# ML estimates for real and hypothetical materials (not simulated directly)

[ML-r²SCAN] RbDyMo2O8 (Cmmm), at 300 K: heat capacity weighted anharmonic linewidth percent of frequency = 4.08